Properties predicted by machine learning for real and hypothetical materials

Calculations on 2L-Ta₂Pd₃Te₅ with ML-r2SCAN+rVV10 (remark: this method failed a lab check) yield a separation work of 0.355 J/m^2.
Calculations on NiPt₂Sn₄ (space group C2/m) with ML-r2SCAN meta-GGA yield a formation energy per atom of -0.39 eV/atom.